Estimates, from a fitted model

Columns: ML-estimated high-frequency dielectric constant; ML-estimated polycrystalline bulk modulus [GPa]; ML-estimated bandgap [eV]
Ba₀.₀₅Ca₀.₉₅O = 3.4 109 6.6
BaSm₂B₂O₇ = 3.5 103 5.5
Cs₄NdBrCl₆ = 2.6 16.3 6.3
Sr₃.₅₁Er₀.₄₉Bi₃ = 11 35.7 0.35
Na4CdP2 = 5.5 26.1 1.5
Cu₃MoO₆ = 4.8 86 2.2
Pb0.25Sn0.75Se = 26 44.4 0.42
K₄EuS₃ = 3.4 23.4 2.0
SCl₄ = 3.7 7.4 3.3
Cd₂SiSnAs₄ = 12 67 0.8
Cs3IrF7 = 2.4 23.7 2.0
Fe₀.₉Cu₀.₁Cr₂S₄ = 12 84 1.0
Al0.64In0.117Pb0.013Ga0.23N (P63mc) = 4.6 183 3.9
K₇VSb₄ = 6.5 16.6 0.73
RuTiO₄ = 10 233 0.70
Ge₀.₇₂Si₀.₂₈O₂ = 2.8 53 5.8